Machine-learning estimates, not calculations

Q: What does ML-estimated r²SCAN+rVV10 give for an I4/mmm Ba<sub>4</sub>Sb<sub>2</sub>O (001)/F-43m BeTe (110) junction?
A: The work of interfacial separation is 0.29 J/m^2.

Task: estimate the ML-estimated r²SCAN+rVV10 result for a Pna2<sub>1</sub> CdP<sub>2</sub> (100)/P4<sub>2</sub>/mnm ZnF<sub>2</sub> (100) junction.
Answer: work of interfacial separation 0.52 J/m^2

Q: What does ML-estimated r²SCAN+rVV10 give for Fm-3m LuS(100) on Fm-3m Ag(111)?
A: The work of interfacial separation is 1.51 J/m^2.

Q: What does ML-estimated r²SCAN+rVV10 give for R3m GeTe(11-20) on R-3m BaGeF6(01-12)?
A: The work of interfacial separation is 0.27 J/m^2.

Task: estimate the ML-estimated r²SCAN+rVV10 result for a Fddd RuAl<sub>2</sub> (001)/Cccm SrGa<sub>2</sub>Te<sub>4</sub> (010) junction.
Answer: work of interfacial separation 0.63 J/m^2

Q: What does ML-estimated r²SCAN+rVV10 give for the TiB (101) (FeB structure)/Cd (0001) interface (remark: this method has passed no lab check, and failed one on pairs that react)?
A: The work of separation (WoS) is 2.14 J/m^2.

Q: What does ML-estimated r²SCAN+rVV10 give for a Pmmn Cu<sub>3</sub>Sn (100)/Fd-3m MgAl<sub>2</sub>O<sub>4</sub> (100) junction (remark: this method failed a lab check: work of separation)?
A: The work of interfacial separation is 1.14 J/m^2.

Q: What does ML-estimated r²SCAN+rVV10 give for a Pbcn CaB<sub>2</sub>O<sub>4</sub> (001)/P4mm PbTiO<sub>3</sub> (100) junction?
A: The work of interfacial separation is 1.15 J/m^2.